Values estimated by a neural network (not first-principles results)

[ML-r2SCAN+rVV10] SiLaON glass (26.8 at.% Si, 8.9 at.% La, 59.2 at.% O and 5.1 at.% N) (remark: a learned potential made the glass): ΔE_form = -3.02 eV atom⁻¹
[ML-r2SCAN with HSE06's shift] AlSiLiON glass (19.5 at.% Al, 13.9 at.% Si, 13 at.% Li, 33.8 at.% O and 19.8 at.% N) (remark: a learned potential made the glass; this method failed a lab check): predicted optical band gap Eg from the Tauc plot = 5.08 eV
[ML-r2SCAN] orthorhombic TlLiSe (#62) (remark: without LO-TO splitting): maximum zone-center phonon frequency (no LO-TO splitting) = 355 cm-1
[ML-r2SCAN+rVV10] R-3m CsICl2(10-11) on I41/a BaAu2O4(112) (remark: this method failed a lab check): work of separation = 1.09 J m⁻²
[ML-r2SCAN+rVV10] ZrF (P42/ncm) (remark: without LO-TO splitting): maximum zone-center phonon frequency (no LO-TO splitting) = 401 cm-1
[ML-r2SCAN] Fe6PtAs (Pm-3): compression modulus = 161 GPa
[ML-HSE06 + SOC] junction between AlxGa1−xAs (x = 0.625) and InxGa1−xAs (x = 0.25) (substrate: GaAs(110)) (remark: this method failed a lab check): ΔEc (second layer relative to the first layer) = -0.49 eV
[ML-HSE06] Bi2Mg2O5 (Pnma), (001) surface, from the bulk band edges: ionization potential = 5.36 eV
[ML-r2SCAN] tetragonal Ba3Sc2In2As2O5 (#139), neutral Sc vacancy defect (Vac_Sc), scandium chemical potential at its upper limit: E_f = 8.24 eV
[ML-r2SCAN] BaSrCuO3 (C2/m): hole mass = 0.73 mₑ
[ML-r2SCAN+rVV10] Cs2In5Ga5Te16 (P2): hole mass = 0.96 mₑ
[ML-r2SCAN with HSE06 band edges] PtSb on Si(001) (remark: this method failed a lab check): n-type barrier height = 0.71 eV
[ML-r2SCAN+U] orthorhombic Sc2VO4 (#74), neutral vanadium vacancy defect (Va_V), vanadium chemical potential at its upper limit: E_f = 0.74 eV
[ML-DD-r2SCANH with spin-orbit coupling] tetragonal CsIr(SnN)3 (#82): predicted bandgap energy = 0.78 eV
[ML-r2SCAN] HfSiO4–crystalline WYN2 interface (remark: a learned potential made the glass; this method failed a lab check): metal gate effective work function = 4.03 eV
[ML-r2SCAN+rVV10] cubic RuSi(100)/tetragonal CuGaSe2(101) stack, lattice match 2 (remark: this method failed a lab check): work of separation = 1.46 J m⁻²
[ML-DD-r2SCANH with spin-orbit coupling] tetragonal Pb2B2S5 (#92): predicted bandgap energy = 2.42 eV
[an ML model of a learned potential] amorphous Si74Ta19Y7 oxynitride with 18% N: ρ = 3.62 g/cm3
[ML-r2SCAN+rVV10] amorphous In73Sn18Ta9 oxide (remark: a learned potential made the glass): Young modulus = 110 GPa
[ML-r2SCAN] orthorhombic La19Ce3In6Sn12 (#71): electrical resistivity at 300 K = 202 μΩ·cm
[ML-r2SCAN+rVV10] non-crystalline Hf-Co (17 at.% Co, balance Hf, density 2.198 g/cm³) (remark: a learned potential made the glass): ΔE_form = 0.06 eV atom⁻¹
[ML-r2SCAN+rVV10] P-H-C glass (36 at.% H and 6 at.% C, balance P, density 2.500 g/cm³) (remark: a learned potential made the glass): ΔE_form = 0.23 eV atom⁻¹
[ML-r2SCAN+rVV10] PaHBr6 (P-1): hole mass = 2.99 mₑ
[ML-r2SCAN with HSE06 band edges] Nb3Pb on InP(110) (remark: this method failed a lab check): n-type barrier height = 0.36 eV
[ML-r2SCAN] NbMoO4 (Cmmm), (010) surface: ionization potential = 4.73 eV
[ML-r2SCAN] tetragonal Pt9Zn2Sb (#123): Drude plasma frequency = 3.62 eV
[ML-r2SCAN] MgZn2Ge3O9 (P21), (010) surface: ionization potential = 7.34 eV
[ML-HSE06] orthorhombic SrZnF4 (#62): electronic contribution to the dielectric constant = 2.18
[ML-HSE06 + SOC] junction between Al0.375Ga0.625As0.5625Sb0.4375 and Zn0.0625Cd0.5625Mg0.375Se (substrate: InP(001)) (remark: this method failed a lab check): ΔEc (second layer relative to the first layer) = -0.52 eV
[ML-r2SCAN+rVV10] niobium hafnium oxide glass (Hf/(Nb+Hf) = 0.35) (remark: a learned potential made the glass): Young modulus = 87 GPa
[ML-r2SCAN] tetragonal Sr2AgAu3Zn4 (#115): Drude plasma frequency = 5.05 eV
[ML-r2SCAN] cubic YScF6 (#225), (111) face: ionization potential = 9.55 eV